Surrogate-model predictions

Q: What does estimated r2SCAN+rVV10 give for the Bi (0001)/XeF2 (101) interface (remark: this method failed a lab check: work of separation)?
A: The work of separation is 0.24 J/m2.

Q: What does estimated r2SCAN+rVV10 give for the Ca (100)/ZrSi (010) interface?
A: The work of separation is 1.87 J/m2.

Q: What does estimated r2SCAN+rVV10 give for the Cu (100)/ScRh3 (110) interface?
A: The work of separation is 3.44 J/m2.

Task: estimate the estimated r2SCAN+rVV10 result for Pm-3m YMg(100) on I41/amd In2S3(001) (remark: this method failed a lab check: work of separation).
Answer: work of separation 3.24 J/m2

Q: What does estimated r2SCAN+rVV10 give for the TiSe2 (0001)/GeF2 (100) interface (remark: this method failed a lab check: work of separation)?
A: The work of separation is 0.18 J/m2.

Q: What does estimated r2SCAN+rVV10 give for the ScGe (111)/BaAgP (10-10) interface (remark: this method failed a lab check: work of separation)?
A: The work of separation is 0.98 J/m2.

Q: What does estimated r2SCAN+rVV10 give for the Ta2GaC (0001)/ErAuSn (110) interface (remark: this method failed a lab check: work of separation)?
A: The work of separation is 3.34 J/m2.

Q: What does estimated r2SCAN+rVV10 give for the CaH2 (100)/monoclinic ZrO2 (11-1) interface?
A: The work of separation is 1.45 J/m2.

Q: What does estimated r2SCAN+rVV10 give for the PrAlO3 (11-20)/rhombohedral LaAlO3 (10-14) interface?
A: The work of separation is 3.69 J/m2.

Q: What does estimated r2SCAN+rVV10 give for P4132 Nb3Al2C(100) on P4132 Mo3Al2C(100)?
A: The work of separation is 5.23 J/m2.

Task: estimate the estimated r2SCAN+rVV10 result for the CaGeN2 (110)/TiO2 (101) (I41/amd) interface.
Answer: work of separation 1.06 J/m2

Task: estimate the estimated r2SCAN+rVV10 result for the HfIr3 (100)/XeF4 (10-2) interface (remark: this method failed a lab check: work of separation).
Answer: work of separation 5.22 J/m2